Properties predicted by machine learning (not calculations).

crystal  space group  functional  theoretical maximum power conversion efficiency of a 0.5 μm thick solar cell from direct absorption [%]
sillenite Bi₁₂TiO₂₀  -  ML-r²SCAN shifted to the HSE06 gap + SOC  1.2
Ba₅Sn₂N₆  C2/c, monoclinic  ML-r²SCAN shifted to the HSE06 gap  16.0
CuSnAsSe₃  P2₁/m, monoclinic  ML-r²SCAN+rVV10 shifted to the HSE06 gap  21.8
CaBiO2Cl  Cmcm  ML-r²SCAN shifted to the HSE06 gap  0.0
Tl₂WF₆  P-3m1, trigonal  ML-r²SCAN shifted to the HSE06 gap  1.0
Ag₃VTe₄  P-43m, cubic  ML-r²SCAN+rVV10 shifted to the HSE06 gap  20.5
Rb₄SiCSe₂O₄  P-1, triclinic  ML-r²SCAN+rVV10 shifted to the HSE06 gap  0.0
Ca7V2Zn3O15  P-3m1  ML-r²SCAN shifted to the HSE06 gap  2.7
Rb2Bi2BSe2BrCl10  P1  ML-r²SCAN shifted to the HSE06 gap + SOC  11.0
Sr₃Y₃Sb₂PH₆  Cm, monoclinic  ML-r²SCAN shifted to the HSE06 gap  18.5
Sr3Cr2O8  C2  ML-r²SCAN+U shifted to the HSE06 gap  11.7
Th3Zr3W2N12  R3m  ML-r²SCAN+rVV10 shifted to the HSE06 gap  14.6
Mg₁₅Hg₂Te₇O₉  P1, triclinic  ML-r²SCAN shifted to the HSE06 gap  17.2
C₁₅H₁₀AtVO₂  Cc, monoclinic  ML-r²SCAN+rVV10 shifted to the HSE06 gap  5.2
Be₃B₂N₄  C2/m, monoclinic  ML-r²SCAN shifted to the HSE06 gap  0.0
Ba₃Gd₂UO₉  P-3m1, trigonal  ML-r²SCAN shifted to the HSE06 gap  0.0